Estimates, from a fitted model

Table 1. Selected properties of Ni₃Ti₄CaO₁₂. ML-estimated band-gap energy: 1.9 eV
The ML-estimated band gap E_g of Tl₁.₉₂Ag₀.₀₈Cu₂SnS₄ is 1.34 eV at ambient temperature.
One useful number: SrRu₀.₁Fe₁.₉As₂ has an ML-estimated band gap of 0.23 eV.
Y₂SrTe₄ possesses an ML-estimated band gap of 1.69 eV.
Answer: the room-temperature ML-estimated bandgap of Cr₀.₉FeBi₂S₀.₁O₆ is 1.74 electron-volts.
fwiw the ML-estimated band gap energy of HoFe₀.₂₂Cr₀.₇₈O₃ is 2.3 electron volts